Surrogate-model predictions

Crystal	Theory	Remark	Result
Pm-3m NbRh3(100) on P-31m Ta2N(0001)	ML-estimated r2SCAN+rVV10	-	work of interfacial separation 6.34 J m-2
KCl (110) (rock salt type) with a CuPd (110) overlayer	ML-estimated r2SCAN+rVV10	this method failed a lab check: a work of adhesion's change between two substrates	work of separation (WoS) 0.63 J m-2